Compound & Symmetry & System & Theory & Remark & Result \\
\hline
amorphous Al0.52Si0.4Sc0.08O1.7 & - & - & an ML model of a learned potential & - & dens. 2.6 g/cc \\
TlBe2(BO3)F2 & #155 & (10-14)-oriented surface, from the bulk band edges & ML-r²SCAN & - & IP 7.0 eV \\
NaTa6Ga2C5 & #156 & (0001)-oriented surface & ML-r²SCAN+rVV10 & - & workfunction 3.0 eV \\
Sc4Ag3Ga & #123 & neutral Ga vacancy (VGa), Ga-rich chemical potentials & ML-r²SCAN & - & defect formation enthalpy ΔHf 2.4 eV \\
two-layer TcO3F & - & - & ML-r²SCAN+rVV10 & this method failed a lab check & work of adhesion 0.28 J/m^2 \\
Ca8IrSi15O40 & #8 & - & ML-r²SCAN & - & electronic dielectric permittivity εel (r2SCAN meta-GGA) 3.2 \\
CaFe2O3 & #59 & - & ML-r²SCAN+U and HSE06 & - & εs 14 \\
Mo5Ir & #164 & (11-21)-oriented surface & ML-r²SCAN+rVV10 & - & workfunction 4.4 eV \\
Lu3NiO6 & #2 & - & ML-r²SCAN & without LO-TO splitting & ω_max(Γ) 649 cm^-1 \\
ordered Zn0.5Cd0.5Te & #33 & (110)-oriented surface & ML-r²SCAN+rVV10 & - & specific surface energy 0.4 J/m^2 \\
BaCaNI & #166 & - & ML-r²SCAN+rVV10 & - & hole mass 5 m₀ \\
bcc chromium & - & dilute Pt solute & ML-r²SCAN & - & impurity solution energy relative to its pure element -0.2 eV \\
hexagonal BN(0001) covered by zircon-type ZrSiO4(100) & - & - & ML-r²SCAN+rVV10 with HSE06 band edges & - & valence band step from BN to ZrSiO4 -2.4 eV \\
CaPtSiO5 & #19 & Ca and Pt on each other's sites, charge: 0 & ML-r²SCAN & - & energy cost of swapping two nearby atoms 3.1 eV \\
BaSrMgWO6 & F-43m & neutral W vacancy, W-rich & ML-r²SCAN & - & defect formation enthalpy ΔHf 15.4 eV \\
rhombohedral RbPrSe2(0001)/cubic ZnAl2O4(111) & - & - & ML-r²SCAN+rVV10 & this method failed a lab check & interfacial work of separation 1.5 J/m^2 \\
RbMnGeBr5 & #15 & - & ML-r²SCAN+U+rVV10 & - & hole mass 1.0 m₀ \\
amorphous S15Sb21Si4Te60 & - & - & ML-r²SCAN with HSE06's shift & a learned potential made the glass; this method failed a lab check & predicted Tauc band gap 0.7 eV \\
Au(111) in contact with SrVO3(110) (cubic perovskite type) & - & - & ML-r²SCAN+rVV10 & this method failed a lab check & interfacial work of separation 0.8 J/m^2 \\
TmCrGe2As2Ir5 & #47 & - & ML-r²SCAN & 4f levels left out & predicted band gap 0.0 eV \\
amorphous K0.62Te0.38OxNy (N/(N+O) = 0.17) & - & - & ML-r²SCAN & a learned potential made the glass & static relative permittivity 11 \\
Ba3MgBi4P2O15 & #48 & O vacancy (VO) & ML-HSE06 & further charges may be stable & (1+/0) CTL above the VBM 2.6 eV \\
AuMn on top of SiO2 & - & - & ML-r²SCAN & a learned potential made the glass; this method failed a lab check & gate electrode EWF 4.5 eV \\
NaTmTi2O6 & #31 & - & ML-r²SCAN+rVV10 & - & εs 79 \\
amorphous As35Ga22Se26Te17 & - & - & ML-r²SCAN+D3 & a learned potential made the glass & per-atom formation energy -0.2 eV per atom \\
Ba3Au4 & #12 & - & ML-r²SCAN & - & Drude plasma energy ħΩ_p 2.9 eV \\
KGdHfO4 & #113 & O diffusing interstitially, path: the easiest & ML-r²SCAN+U on a learned potential's paths & - & migration barrier Em 1.0 eV \\
single-layer WS2 in contact with PtTe2 & - & - & ML-r²SCAN+rVV10 with HSE06 band edges & this method failed a lab check & Schottky barrier Φn 0.6 eV \\
Hf2PtRh & #225 & (110)-oriented surface & ML-r²SCAN & - & workfunction 4.0 eV \\
TiB3 & #191 & (30-32)-oriented surface & ML-r²SCAN & - & specific surface energy 2.4 J/m^2 \\
Fe5GeSi2 & #140 & - & ML-r²SCAN & - & Drude plasma energy ħΩ_p 3.0 eV \\
B4Ti4O13 & #2 & - & ML-r²SCAN+U & - & hole mass 15 m₀ \\